Machine-learning estimates, not calculations

| crystal | space group | system | method | remark | result |
|---|---|---|---|---|---|
| α-quartz SiO2 | P3221 | Sr-on-Si substitution paired with the C_O substitutional defect at nearest-neighbour distance | surrogate HSE06 | shallow levels aren't counted | ε(-3/-4) above the valence band maximum 6.8 eV |
| α-Al2O3 | - | Br occupying one O site in the first coordination shell of S on the O sublattice | ML-HSE06 | shallow levels aren't counted | transition level above valence band (+1/-1) 7.35 eV |
| tetragonal SrTiO3 | - | Al_Ti-Ni_i complex | estimated HSE06 | shallow levels aren't counted | thermodynamic charge transition level (0/-1) from the valence band 3.07 eV |
| fluorite CaF2 | - | Mn substituting for Ca immediately neighbouring Y substituting for Ca | estimated HSE06 | shallow levels aren't counted | -1/-2 ionization level above the VBM 9.23 eV |
| beta-Si3N4 | P63/m | nearest-neighbour configuration of substitutional Re on the Si site and one Li atom in place of a host Si atom | estimated HSE06 | shallow levels aren't counted | ε(+1/0) − E_V 1.03 eV |
| cubic Y2O3 | Ia-3 | Cl_O-Si_Y pair | estimated HSE06 | shallow levels aren't counted | thermodynamic 0/-1 level above the valence band 4.95 eV |
| monoclinic ZrO2 | - | nearest-neighbor pair of interstitial Be and B substituting for Zr | estimated HSE06 | shallow levels aren't counted | (+3/+2) level measured from the valence band maximum 0.39 eV |
| wurtzite GaN | P63mc | F on N's site next to Sn on Ga's site | estimated HSE06 | shallow levels aren't counted | E(+3/+1) − E_VBM 1.44 eV |